Hf6Ti2HgBi3 (space group Im-3m); ML-HSE; estimated bandgap energy 0.0 eV
CaSb2O4 (space group C2/m); ML-HSE; estimated bandgap energy 3.6 eV
Cs2VSeS2 (space group C2/m); ML-HSE; estimated bandgap energy 2.2 eV
Cr4B (space group Cmcm); ML-HSE; estimated bandgap energy 0.0 eV
NF3 (space group Pnma); ML-HSE; estimated bandgap energy 9.3 eV
K4Ag12Se7S (space group Fd-3m); ML-G0W0 with spin-orbit coupling; estimated bandgap energy 1.2 eV
C28H30N4O2S2 (space group Pccm); ML-HSE; estimated bandgap energy 2.9 eV
RbTlZnF6 (space group Imma); ML-HSE; estimated bandgap energy 3.6 eV
La3ZrNbO9 (space group P2_1); ML-HSE; estimated bandgap energy 4.9 eV
MoW3Se7S (space group P-6m2); ML-DD-RSH-CAM with spin-orbit coupling; estimated bandgap energy 1.1 eV
LiAgSb2Se4 (space group I-4); ML-HSE06+D3; estimated bandgap energy 1.5 eV
K2AgPdF6 (space group Fm-3m); ML-HSE; estimated bandgap energy 0.0 eV